Properties predicted by machine learning for known or invented materials (not calculations).

[ML-r2SCAN] HgCu2 (P63/mmc): reflectance (650 nm) = 71.3 %